These calculated values have been blurred a little, so none is exact

approximate DFT-HSE06 gives carbon at the oxygen position next to aluminum at the hafnium position in HfZrO4 [Pc] (compositionally ordered alloy) a (0/3−) level relative to the valence band maximum of 3.39 eV.

approximate DFT-HSE06 predicts that the silicon self-interstitial next to a substitutional aluminum atom in Si (remark: Al_Si–Si_i(+2) has rearranged away from the named sites; Al_Si–Si_i(+1) has rearranged away from the named sites) has a (2+/+) level relative to the valence band maximum of 0.7 eV.

approximate DFT-HSE06 gives Mg on Al's site next to a vacancy of Al in α-Al2O3 [R-3c] (remark: Mg_Al–v_Al can rearrange into a lower defect) a (2−/3−) level relative to the valence band maximum of 1.87 eV.

approximate DFT-HSE06 predicts that the oxygen self-interstitial next to hafnium at the yttrium position in cubic Y2O3 has a (2+/+) level relative to the valence band maximum of 0.38 eV.